Estimates from a network trained on simulations for materials that may not exist (not calculations)

Within ML-HSE06, silicon titanium oxide glass (Ti/(Si+Ti) = 0.39) (remark: a learned potential made the glass) is found to have an estimated E_gap (incl. tail states) of 4.64 eV.

Al₀.₅₂La₀.₂₄Si₀.₂₄Ox glass was studied in ML-r²SCAN (remark: a learned potential made the glass), where its estimated E_gap (incl. tail states) equals 4.29 eV.

Sb–Se–S glass (52 at.% Sb, 26 at.% Se and 22 at.% S) was studied in ML-r2SCAN+D3 (remark: a learned potential made the glass), where its estimated band gap (tail states excluded) equals 1.25 eV.

Sc–Ge–Sb–Te–S glass (24 at.% Sc, 14 at.% Ge, 6 at.% Sb, 45 at.% Te and 11 at.% S) was studied in ML-HSE06 (remark: a learned potential made the glass), where its estimated band gap (tail states excluded) equals 1.82 eV.